{"formula": "Sn3SiS4(11-20) surface", "sg": "R3m", "xc": "an ML model of the study of adsorption in HSE06 (starting from r2SCAN+rVV10's structures)", "adsorption energy E_ads of S at the HSE06 level [eV]": 0.0}
{"formula": "In0.625Al0.375As0.625Sb0.375/InP on CdTe(110)", "xc": "ML-HSE06 + SOC", "remark": "this method failed a lab check", "ΔEv (In0.625Al0.375As0.625Sb0.375 relative to InP) [eV]": 0.3}